According to ML-r²SCAN+rVV10, monoclinic Co2Al9(001) deposited on monoclinic ScTaO4(010) (remark: this method failed a lab check) has a work of separation of 1.28 J m⁻².